Surrogate-model predictions

{"formula": "orthorhombic GeSe (100)/orthorhombic CuSbS2 (001)", "xc": "ML-r2SCAN+rVV10", "work of interfacial separation [J m-2]": 0.4}
{"formula": "F-43m BeSe(110) on Pbcn Rh2O3(001)", "xc": "ML-r2SCAN+rVV10", "work of interfacial separation [J m-2]": 2}
{"formula": "tetragonal Mo5Si3 (110)/trigonal TiTe2 (0001)", "xc": "ML-r2SCAN+rVV10", "work of interfacial separation [J m-2]": 1.43}
{"formula": "hexagonal Zr (10-10)/cubic LaSb (100)", "xc": "ML-r2SCAN+rVV10", "work of interfacial separation [J m-2]": 2.02}
{"formula": "orthorhombic Cu3Al (001)/hexagonal Re (10-11)", "xc": "ML-r2SCAN+rVV10", "work of interfacial separation [J m-2]": 4.3}
{"formula": "tetragonal Ta3B2 (110)/rhombohedral SrNiF6 (11-20)", "xc": "ML-r2SCAN+rVV10", "remark": "this method failed a lab check: work of separation", "work of interfacial separation [J m-2]": 5.1}
{"formula": "hexagonal Co (0001)/tetragonal Ba2ZnN2 (001)", "xc": "ML-r2SCAN+rVV10", "remark": "this method failed a lab check: work of separation", "work of interfacial separation [J m-2]": 1}
{"formula": "I4/mmm In(001) on I4/mcm Nb5Si3(110)", "xc": "ML-r2SCAN+rVV10", "work of interfacial separation [J m-2]": 2.72}